Rough figures, taken from calculations and perturbed at random

Compound & Space group & Case & Method & Remark & Result \\
\hline
HfO2 & Pca21 & single Si atom replacing Hf immediately neighbouring one N atom in place of a host O atom & approximate HSE06 & some electrons of N_O–Si_Hf(-2) may be the host's own; some electrons of N_O–Si_Hf(-3) may be the host's own & transition level above valence band (-2/-3) 5.73 eV \\
θ-Al2O3 & - & V_Al-H_i pair & approximate HSE06 & - & neutral-state association energy 6.68 eV \\
cubic Y2O3 & - & F substituting for O paired with an extra, interstitial O atom & approximate HSE06 & F_O–O_i(-1) has rearranged away from the named sites; F_O–O_i(-2) has rearranged away from the named sites; at or just beyond a band edge in HSE06 & depth of the -1/-2 level below the CBM -0.4 eV \\
rock-salt TaC & - & Au_Ta with a neighbouring V_Ta & approximate r2SCAN & - & migration enthalpy (in all three dimensions) 4.31 eV \\
rutile (TiO2) & - & hydrogen atom at an interstitial site beside a hydrogen atom at an interstitial site & approximate HSE06 & sensitive to the host's soft mode & binding energy of the neutral pair -0.24 eV \\
rock-salt MgO & - & substitutional Ti on the Mg site directly beside an extra H atom between lattice sites & approximate HSE06 & - & ε(0/-1) measured down from the conduction band edge 0.55 eV \\
hexagonal La2O3 & - & substitutional hafnium on the lanthanum sublattice beside aluminum substituting for lanthanum & approximate HSE06 & a level of Hf_La(0) may be missing & binding energy of the pair in charge state -1 0.64 eV \\
2H-WSe2 & P63/mmc & H_i defect with the Re_W substitutional defect as its nearest neighbour & approximate HSE06 & the donor level of Re_W is probably too deep & binding energy in the neutral charge state 0.99 eV \\
wurtzite AlN & - & complex of Ge substituting for Al and a N vacancy & approximate HSE06 & - & binding energy (positive if they attract) (Ge_Al(+1) + v_N(+2) → Ge_Al–v_N(+3)) -0.85 eV \\
WS2 & P63/mmc & bromine migration by the interstitial mechanism, bulk 2H, charge -1 & approximate r2SCAN & r2SCAN's barrier changed by -0.40 eV from the smaller supercell to the larger, so it may not be converged in the cell's size & migration enthalpy (within the (0 0 1) plane) 0.61 eV \\
Si2N2O & Cmc21 & 0 state of C in interstitial configuration, orthorhombic & approximate HSE06 & At the highest saddle the closed shell isn't the lowest electronic state & migration barrier (in all three dimensions) 3.67 eV \\
beta-Ga2O3 & C2/m & N on O's site next to a vacancy of O & approximate HSE06 & - & fixed-charge binding energy (q = -1) 0.13 eV \\